Read every value below as a machine-learned estimate of what the stated method would give, not as a calculation or measurement. Some random noise has been added.

The short answer is that the ML-predicted r2SCAN relaxed work of separation (impurity left on the energetically preferred surface) for the Ta(110)/Ti2N(111) (anti-rutile structure) boundary decorated with O at 9.3 atoms per nm² (remark: not checked against measurements) is 1.7 J/m2.
Property: work of adhesion (energy per area to part the interface into relaxed surfaces, leaving the impurity where the energy is lower); system: Pt(111) on CuAl2-type Ni2B(101) with 13.6 atoms/nm² of O between them (remark: this method has passed no lab check, and failed one on pairs that react); ML-predicted r2SCAN+rVV10 value: 0.35 J/m2.
The defect-pair binding energy (all species neutral, positive for attraction) that ML-predicted HSE06 assigns to a pair of adjacent defects in zinc-blende ZnTe comprising an interstitial vanadium atom and one O atom in place of a host Te atom is about 1.4 eV.
ML-predicted HSE06 puts the attachment energy (one extra neutral interstitial joining a neutral cluster, positive if bound) for the complex formed when the C interstitial joins the dopant-decorated vacancy Te2V in Ge (Fd-3m) at 2.0 eV.
At the ML-predicted HSE06 level, the trapping energy (energy released when the neutral cluster binds one more neutral interstitial) for a single B interstitial trapped by the vacancy-centred Zn2V cluster in Si is 4.4 eV.
ML-predicted HSE06 predicts the capture energy (drop in energy on adding one neutral interstitial to the neutral cluster) for an extra Pt atom between lattice sites trapped by a single Sb3V defect in germanium to be 2.3 eV.
ML-predicted HSE06 puts the stepwise interstitial binding energy for a single C3V defect in silicon with the Ni_i defect attached (remark: all defects neutral) at about 2.5 eV.
System: Si occupying one Sr site in the first coordination shell of a single Cl atom replacing O in tetragonal SrTiO3 (remark: all defects neutral); functional: ML-predicted HSE06; binding energy: 0.6 eV.
The value we adopt for the ML-predicted HSE06 complex binding energy (sum of the two neutral formation energies minus that of the neutral pair) of one Mn atom in place of a host Ga atom and Co at a site normally held by Ga in adjacent positions in the wurtzite GaN lattice is 1.32 eV.
For a system consisting of a defect pair in HfSiO4 (I41/amd) with the Au-on-Si substitution next to a single O vacancy, the ML-predicted HSE06 association energy (energy released on pairing, with all species neutral) is 6.5 eV.
Within ML-predicted r2SCAN, the work of separation (relaxed separated slabs minus the joined interface, per unit area, with the impurity on its preferred side) for the Sn(100)/CoSi2(111) (fluorite structure) boundary decorated with N at a dose of 2.5e14 cm^-2 (remark: not checked against measurements) comes to 1.3 J/m².
As for interstitial N held at the dopant-decorated vacancy Ga3V in Si, the interstitial binding energy (relative to the existing neutral cluster and a distant neutral interstitial, positive if bound) with ML-predicted HSE06 comes out at 3.75 eV.
Within ML-predicted HSE06, the association energy (energy released on pairing, with all species neutral) for a single Zr interstitial adjacent to the Hf-on-Zn substitution in ZnO (P63mc) comes to -0.4 eV.
Applied to In(101) in contact with LiF(001) (rock salt structure) across an interface containing 12.7 atoms of H per square nanometre (remark: not checked against measurements), ML-predicted r2SCAN gives the relaxed interfacial work of separation as 0.0 J/m2.
Next is C on a host lattice site at the buried interface of ScIr-covered SiGe(110) (remark: an idealized interface), where ML-predicted r2SCAN puts the interface segregation energy (lowest-energy interface site minus semiconductor bulk site) at about -1.0 eV.
The ML-predicted r2SCAN+rVV10 number for the relaxed interfacial work of separation of the Pt(111)-on-O-ended delafossite-type PtCoO2(0001) interface carrying S at an areal density of 10.4 nm^-2 (remark: this method has passed no lab check, and failed one on pairs that react) is 0.66 J/m2.
For one B atom in place of a host Si atom in the interfacial region of NbPtSi (relaxed from COD 1522281)/Si(001) (remark: an idealized interface), the ML-predicted r2SCAN segregation energy per atom (most stable interface position minus a position inside the semiconductor) is 0.30 eV.
For the Ir(111)/OsB2(110) (ruthenium diboride structure) interface after the addition of Cr at a coverage of 2/3 ML (remark: this method has passed no lab check, and failed one on pairs that react), the relaxed adhesion energy (work per area to split the interface, minimized over which surface keeps the impurity) expected from ML-predicted r2SCAN+rVV10 is about 4.8 J/m².
